Estimated by a model fitted to DFT

1. HfO2 (Pca21), Al on Hf's site next to interstitial Be: surrogate HSE06 E_bind (positive if bound) for (Al_{Hf}–Be_{i})⁻³ from Al_{Hf}⁻¹ + Be_{i}⁻² 0.06 eV
2. zinc-blende GaP (F-43m), Ti on Ga's site next to a vacancy of Ga: ML-predicted HSE06 E_bind (positive if bound) for (Ti_{Ga}–V_{Ga})⁻² from Ti_{Ga}⁰ + V_{Ga}⁻² 1.04 eV
3. zinc-blende AlAs, defect pair of a Lu-on-Al substitution and a F-on-As substitution: estimated HSE06 E_bind (positive if bound) for (F_{As}–Lu_{Al})⁺¹ from F_{As}⁺¹ + Lu_{Al}⁰ 1.01 eV
4. theta-Al2O3, defect pair of an interstitial Ni atom and a Ge-on-Al substitution: estimated HSE06 E_bind (positive if bound) for (Ge_{Al}–Ni_{i})⁺³ from Ge_{Al}⁺¹ + Ni_{i}⁺² -1.28 eV